ML estimates for materials that may not exist (not calculations).

compound  functional  remark  estimated Tauc optical gap [eV]
amorphous Al57Sc43 oxide  ML-r²SCAN with HSE06's shift  a learned potential made the glass; this method failed a lab check  5.77
amorphous Ge0.42Te0.19Se0.39  ML-r²SCAN with HSE06's shift  a learned potential made the glass; this method failed a lab check  0.79
amorphous Si75Zr25 oxynitride with 67% N  ML-r²SCAN with HSE06's shift  a learned potential made the glass; this method failed a lab check  3.58
amorphous Ta0.43Ti0.37Ge0.2O2.21  ML-r²SCAN with HSE06's shift  a learned potential made the glass; this method failed a lab check  4.37